At the ML-r²SCAN with HSE06's shift level, a-Ge-Zr-Ti-Nb-O (cation ratio Ge:Zr:Ti:Nb = 54:25:17:4) (remark: a learned potential made the glass; this method failed a lab check) shows an estimated optical gap E_opt from Tauc extrapolation of 4.6 eV.
At the ML-r²SCAN with HSE06's shift level, a-Zr-Si-Ta-Hf-O (cation ratio Zr:Si:Ta:Hf = 37:33:26:4) (remark: a learned potential made the glass; this method failed a lab check) shows an estimated optical gap E_opt from Tauc extrapolation of 5.1 eV.
At the ML-r²SCAN with HSE06's shift level, amorphous Si10Sn67Te23 (remark: a learned potential made the glass; this method failed a lab check) shows an estimated optical gap E_opt from Tauc extrapolation of 0.3 eV.
At the ML-r²SCAN with HSE06's shift level, a-Hf₂₆.₅B₇.₆La₃.₈O₄₆.₆N₁₅.₅ (remark: a learned potential made the glass; this method failed a lab check) shows an estimated optical gap E_opt from Tauc extrapolation of 4.0 eV.
At the ML-r²SCAN with HSE06's shift level, amorphous magnesium-arsenic-sulfur (27 at.% Mg, 31 at.% As and 42 at.% S) (remark: a learned potential made the glass; this method failed a lab check) shows an estimated optical gap E_opt from Tauc extrapolation of 2.3 eV.
According to ML-r²SCAN with HSE06's shift, a-Zr₂₁.₃Al₉.₃Hf₆.₂Sr₁.₉O₄₁.₆N₁₉.₆ (remark: a learned potential made the glass; this method failed a lab check) has an estimated optical gap E_opt from Tauc extrapolation of 3.5 eV.
According to ML-r²SCAN with HSE06's shift, a-Zr-Si-La-Lu-O (cation ratio Zr:Si:La:Lu = 37:35:19:9) (remark: a learned potential made the glass; this method failed a lab check) has an estimated optical gap E_opt from Tauc extrapolation of 5.6 eV.
According to ML-r²SCAN with HSE06's shift, amorphous germanium-silicon-selenium (17 at.% Ge, 15 at.% Si and 68 at.% Se) (remark: a learned potential made the glass; this method failed a lab check) has an estimated optical gap E_opt from Tauc extrapolation of 1.8 eV.